ML estimates (not calculations).

We ran ML-r2SCAN+rVV10 shifted to the HSE06 gap on C2H6Cs3O8As in P-1 and found that its refractive index at long wavelengths is 1.6.